A fitted model's guesses for materials that may not exist.

Sr9Y3Ga12Ag4 in R-3c
functional: ML-r²SCAN
largest principal plasma frequency: 1.98 eV

Y3FePd3Si2 in #189
functional: ML-r²SCAN
largest principal plasma frequency: 2.73 eV

LaNiVSbP in #129
functional: ML-r²SCAN
largest principal plasma frequency: 2.28 eV

Ba10Sr5Mg2VAu6 in #119
functional: ML-r²SCAN
largest principal plasma frequency: 1.63 eV

La2Zn2B3 in #63
functional: ML-r²SCAN
largest principal plasma frequency: 3.64 eV

ZnAg2Co2 in Immm
functional: ML-r²SCAN
largest principal plasma frequency: 6.56 eV

TiVCo in #74
functional: ML-r²SCAN
largest principal plasma frequency: 3.79 eV

Mg2Zr9B19Mo6 in #10
functional: ML-r²SCAN
largest principal plasma frequency: 3.54 eV

Ta5InB2 in I4/mcm
functional: ML-r²SCAN
largest principal plasma frequency: 3.18 eV

CaMg4Zr9Ni2Ag15 in Pmmm
functional: ML-r²SCAN
largest principal plasma frequency: 3.72 eV

CrBi2Pt in #99
functional: ML-r²SCAN
largest principal plasma frequency: 5.46 eV

Ti10GeSb6 in #162
functional: ML-r²SCAN
largest principal plasma frequency: 2.38 eV

La5F5Ga2 in C2/m
functional: ML-r²SCAN
largest principal plasma frequency: 1.89 eV

Sr4MnNi2 in R-3m
functional: ML-r²SCAN
largest principal plasma frequency: 2.24 eV

Ta8W in #139
functional: ML-r²SCAN
largest principal plasma frequency: 7.80 eV

Mg3Nb10Bi3W5 in P1
functional: ML-r²SCAN
largest principal plasma frequency: 2.56 eV

ZrPtMg11 in #12
functional: ML-r²SCAN
largest principal plasma frequency: 4.36 eV

Fe4Co13Ni4Au8 in #139
functional: ML-r²SCAN
largest principal plasma frequency: 5.88 eV

Cd2CoIn in #123
functional: ML-r²SCAN
largest principal plasma frequency: 4.62 eV

La2MgSi2 in #71
functional: ML-r²SCAN
largest principal plasma frequency: 2.81 eV

MgZr3Sc3InAs2P2 in #139
functional: ML-r²SCAN
largest principal plasma frequency: 3.41 eV

NiHfNbN3 in P21/m
functional: ML-r²SCAN
largest principal plasma frequency: 2.02 eV

Nb3Zn2Si3 in #63
functional: ML-r²SCAN
largest principal plasma frequency: 3.33 eV

In2Si in #147
functional: ML-r²SCAN
largest principal plasma frequency: 6.10 eV